compound	method	remark	conduction-band edge of the second layer above that of the first layer [eV]
Zn₀.₆₂₅Cd₀.₃₇₅S₀.₈₁₂₅Se₀.₁₈₇₅–Al₀.₄₃₇₅Ga₀.₅₆₂₅As₀.₆₈₇₅P₀.₃₁₂₅ heterointerface, strained to GaAs (001)	ML-HSE06 + spin-orbit coupling	this method failed a lab check	0.52
Hg0.625Cd0.375Se/InAs0.25P0.75 on In0.75Al0.25As(001)	ML-HSE06 + spin-orbit coupling	this method failed a lab check	0.76